Estimated by a model fitted to DFT

Within ML-HSE06, In occupying one Al site in the first coordination shell of substitutional In on the Al site in α-Al2O3 in R-3c is found to have a binding energy (positive if they attract) (In_Al(0) + In_Al(+1) → In_Al–In_Al(+1)) of 0.12 eV.

Nb on Si's site next to interstitial K in α-quartz SiO2 was studied in surrogate HSE06 (remark: shallow levels aren't counted), where its thermodynamic +1/0 level above the valence band equals 4.72 eV.

Ga on Si's site next to Pd on Si's site in 4H-SiC was studied in estimated HSE06, where its binding energy with the Fermi level at the conduction band's bottom equals -0.86 eV.

Within surrogate HSE06, the +1 state of interstitial Ag in tetragonal ZrO2 is found to have a diffusion barrier of 1.7 eV.